Estimated by a model fitted to DFT

Compound  Space group  Case  Functional  Binding energy (positive if they attract) (Fermi level at the conduction band's bottom) [eV]
HfO2  Pca21  In on Hf's site next to Lu on Hf's site  ML-predicted HSE06  -0.15